Predictions of a model fitted to DFT for materials that may not exist (not simulated directly).

* Li16Pb6Cl2N12O [No. 36]: ML-r²SCAN+rVV10 predicted energy gap 1.35 eV
* AlO4N [No. 29]: ML-r²SCAN+U E_f -1.50 eV atom⁻¹